Neural-network predictions for real and hypothetical materials (not simulated directly):

Task: estimate the ML-r2SCAN with HSE06 band edges result for Cr_Al in Zn3GaAlSe6 in R3 (in the growth environment that most promotes this defect) (remark: further charges may be stable).
Answer: formation energy (charge +1, Fermi level at VBM) 0.40 eV